Approximate values: calculated results with some random noise added.

Property: complex binding energy (positive means attraction) for neutral defects; system: N on O's site next to a vacancy of La in rhombohedral LaAlO3 (R-3c) (remark: the host may rearrange around N_O–v_La(0)); approximate hybrid DFT (HSE06) value: 4.39 eV.
Here the complex binding energy (positive means attraction) for neutral defects for As on N's site next to a vacancy of N in wurtzite GaN (P63mc) is given by approximate hybrid DFT (HSE06) as 0.5 eV.
In the approximate hybrid DFT (HSE06) description of the Sn–Sn complex (Sn_Ge–Sn_Ge) in diamond-cubic Ge (Fd-3m), the complex binding energy (positive means attraction) for neutral defects is 0.1 eV.
Entry for the O–W complex (O_S–W_Mo) in 2H-MoS2 (P63/mmc): approximate hybrid DFT (HSE06) complex binding energy (positive means attraction) for neutral defects = about 0.05 eV.
For the complex binding energy (positive means attraction) for neutral defects for the C–F complex (C_i–F_i) in diamond cubic Si (Fd-3m), the approximate hybrid DFT (HSE06) value is about 2.5 eV.
The complex binding energy (positive means attraction) for neutral defects obtained with approximate hybrid DFT (HSE06) for Al on Y's site next to N on O's site in cubic Y2O3 (Ia-3) is about 0.62 eV.
The approximate hybrid DFT (HSE06) value of the complex binding energy (positive means attraction) for neutral defects for In on Sn's site next to Zn on Sn's site in rutile SnO2 (P42/mnm) (remark: the host may rearrange around In_Sn–Zn_Sn(0)) is 1.18 eV.
The short answer is that the approximate hybrid DFT (HSE06) complex binding energy (positive means attraction) for neutral defects for the F–Mg complex (F_O–Mg_Hf) in monoclinic ordered Hf0.5Zr0.5O2 (Pc, an ordered alloy) (remark: the host may rearrange around Mg_Hf(0)) is about 5.12 eV.
The approximate hybrid DFT (HSE06) value of the complex binding energy (positive means attraction) for neutral defects for the Ge–Ti complex (Ge_In–Ti_In) in bixbyite In2O3 (Ia-3) is -0.28 eV.
Property: complex binding energy (positive means attraction) for neutral defects; system: the Pt–C complex (Pt_Si–C_i) in diamond cubic Si (Fd-3m) (remark: Pt_Si–C_i(0) can rearrange into a lower defect; the host may rearrange around Pt_Si–C_i(0); Pt_Si–C_i can rearrange into a lower defect); approximate hybrid DFT (HSE06) value: about 1.61 eV.
For the C–O complex (C_Si–O_i) in α-quartz SiO2 (P3221), approximate hybrid DFT (HSE06) gives the complex binding energy (positive means attraction) for neutral defects as about 1.02 eV.
Note that the approximate hybrid DFT (HSE06) complex binding energy (positive means attraction) for neutral defects for the Al–H complex (Al_Si–H_i) in 3C-SiC (F-43m) (remark: Al_Si(0) may not be converged) is about 3.5 eV.
The value we adopt for the approximate hybrid DFT (HSE06) complex binding energy (positive means attraction) for neutral defects of the C–C complex (C_O–C_O) in sapphire (Al2O3) (remark: a level of C_O–C_O may be missing) is about 3.64 eV.
Approximate hybrid DFT (HSE06) predicts the complex binding energy (positive means attraction) for neutral defects for the Ca–Hf complex (Ca_Y–Hf_Y) in cubic Y2O3 to be about 5.6 eV.
Question: For the C–Si complex (C_N–Si_N) in beta-Si3N4 (P63/m), what is the complex binding energy (positive means attraction) for neutral defects in approximate hybrid DFT (HSE06)? Answer: 4.0 eV.
Going by approximate hybrid DFT (HSE06), the complex binding energy (positive means attraction) for neutral defects for B on Be's site next to B on Be's site in wurtzite BeO (P63mc) should be about 2.77 eV.
